Surrogate-model predictions

According to ML-estimated r2SCAN+rVV10, Fm-3m HfC(100) on Fd-3m Ti2C(100) has a work of separation of 2.44 J/m².
At the ML-estimated r2SCAN+rVV10 level, Ia-3 In2O3(100) on R-3m MgCN2(01-12) shows a work of separation of 0.92 J/m².
According to ML-estimated r2SCAN+rVV10, the ZrNi$_{3}$(10$\bar{1}$0) [P6$_{3}$/mmc]/Sr$_{4}$As$_{2}$O(110) [I4/mmm] interface (remark: this method failed a lab check: work of separation) has a work of separation of 1.67 J/m².
At the ML-estimated r2SCAN+rVV10 level, the MgPd(111) [Pm$\bar{3}$m]/V$_{3}$B$_{4}$(110) [Immm] interface shows a work of separation of 3.06 J/m².
At the ML-estimated r2SCAN+rVV10 level, the YIr$_{2}$(110) [Fd$\bar{3}$m]/Au$_{2}$O$_{3}$(010) [Fdd2] interface (remark: this method failed a lab check: work of separation) shows a work of separation of 3.95 J/m².
According to ML-estimated r2SCAN+rVV10, the MgO(100) [Fm$\bar{3}$m]/TeO$_{3}$(11$\bar{2}$0) [R$\bar{3}$c] interface has a work of separation of 1.16 J/m².
According to ML-estimated r2SCAN+rVV10, the NaScO$_{2}$(0001) [R$\bar{3}$m]/ZnO(0001)B [P6$_{3}$mc] interface has a work of separation of 2.12 J/m².
According to ML-estimated r2SCAN+rVV10, the CeO$_{2}$(111) [Fm$\bar{3}$m]/Tm$_{2}$O$_{2}$S(0001) [P$\bar{3}$m1] interface has a work of separation of 2.12 J/m².
At the ML-estimated r2SCAN+rVV10 level, the Ta$_{3}$B$_{2}$(100) [P4/mbm]/YSi$_{2}$(001) [I4$_{1}$/amd] interface shows a work of separation of 3.54 J/m².
According to ML-estimated r2SCAN+rVV10, TiAl(101) on Y2SiO5(−111) (X2 oxyorthosilicate structure) (remark: this method failed a lab check: a work of adhesion's change between two substrates) has a work of separation of 1.47 J/m².
At the ML-estimated r2SCAN+rVV10 level, the MgF$_{2}$(101) [P4$_{2}$/mnm]/TiO$_{2}$(110) [P4$_{2}$/mnm] interface shows a work of separation of 0.87 J/m².
At the ML-estimated r2SCAN+rVV10 level, the CaIn$_{2}$P$_{2}$(10$\bar{1}$0) [P6$_{3}$/mmc]/Pb$_{2}$ZrTiO$_{6}$(110) [I4mm] [perovskite (100)] interface shows a work of separation of 0.64 J/m².
According to ML-estimated r2SCAN+rVV10, the AlB$_{2}$(10$\bar{1}$1) [P6/mmm]/BeO(11$\bar{2}$0) [P6$_{3}$mc] interface (remark: this method failed a lab check: work of separation) has a work of separation of 0.55 J/m².
According to ML-estimated r2SCAN+rVV10, Cmcm ZrSi(010) on Pnma K2SO4(001) (remark: this method failed a lab check: work of separation) has a work of separation of 0.37 J/m².
At the ML-estimated r2SCAN+rVV10 level, the VN(100) [Fm$\bar{3}$m]/GaAs(110) [F$\bar{4}$3m] interface (remark: this method failed a lab check: work of separation) shows a work of separation of 0.78 J/m².
At the ML-estimated r2SCAN+rVV10 level, the Cu(100) [Fm$\bar{3}$m]/Cu$_{2}$CdSiS$_{4}$(110) [Pmn2$_{1}$] interface (remark: this method failed a lab check: work of separation) shows a work of separation of 1.08 J/m².
According to ML-estimated r2SCAN+rVV10, I-42d CuGaSe2(101) on F-43m CdS(110) has a work of separation of 0.53 J/m².
At the ML-estimated r2SCAN+rVV10 level, the ZrO$_{2}$(111) [Fm$\bar{3}$m]/Cu$_{2}$ZnSiS$_{4}$(010) [Pmn2$_{1}$] interface shows a work of separation of 0.73 J/m².
At the ML-estimated r2SCAN+rVV10 level, Li$_{2}$SiO$_{3}$(100) covered by Na(110) (remark: this method failed a lab check: a work of adhesion's change between two substrates) shows a work of separation of 0.35 J/m².
According to ML-estimated r2SCAN+rVV10, the Co(0001) [P6$_{3}$/mmc]/Cu$_{2}$SiS$_{3}$(010) [Cc] interface (remark: this method failed a lab check: work of separation) has a work of separation of 2.04 J/m².
According to ML-estimated r2SCAN+rVV10, ZnO(11$\bar{2}$0) covered by Pb(001) (remark: this method failed a lab check: a work of adhesion's change between two substrates) has a work of separation of 0.65 J/m².
According to ML-estimated r2SCAN+rVV10, P63mc Ru7B3(0001) on P-3m1 CaCd2P2(0001) (remark: this method failed a lab check: work of separation) has a work of separation of 2.86 J/m².
At the ML-estimated r2SCAN+rVV10 level, the LaCd(110) [Pm$\bar{3}$m]/LaNbO$_{4}$(010) [C2/c] interface (remark: this method failed a lab check: work of separation) shows a work of separation of 1.04 J/m².
At the ML-estimated r2SCAN+rVV10 level, the Au(110) [Fm$\bar{3}$m]/VB(111) [Cmcm] interface shows a work of separation of 2.84 J/m².
At the ML-estimated r2SCAN+rVV10 level, the PtAl(110) [P2$_{1}$3]/LaCu$_{2}$(10$\bar{1}$1) [P6/mmm] interface shows a work of separation of 2.93 J/m².
According to ML-estimated r2SCAN+rVV10, Fd-3m SrPd2(111) on P-6m2 TaN(10-10) has a work of separation of 1.95 J/m².
At the ML-estimated r2SCAN+rVV10 level, the Pd(111) [Fm$\bar{3}$m]/YCu$_{5}$(11$\bar{2}$1) [P6/mmm] interface shows a work of separation of 4.06 J/m².
At the ML-estimated r2SCAN+rVV10 level, Cmcm TiSi2(010) on Cmme Pb2OClF(010) (remark: this method failed a lab check: work of separation) shows a work of separation of 0.61 J/m².
According to ML-estimated r2SCAN+rVV10, the MnPd(110) [P4/mmm]/Y$_{4}$C$_{5}$(100) [Pbam] interface has a work of separation of 1.85 J/m².
According to ML-estimated r2SCAN+rVV10, the Ca$_{2}$Si(001) [Pnma]/Ho$_{2}$O$_{2}$Se(01$\bar{1}$1) [P$\bar{3}$m1] interface has a work of separation of 1.07 J/m².
At the ML-estimated r2SCAN+rVV10 level, the Li(110) [Im$\bar{3}$m]/Ti$_{3}$Ge(101) [I$\bar{4}$] interface shows a work of separation of 1.83 J/m².
At the ML-estimated r2SCAN+rVV10 level, P63/mmc NiSb(10-10) on P-3m1 SnSe2(0001) (remark: this method failed a lab check: work of separation) shows a work of separation of 0.33 J/m².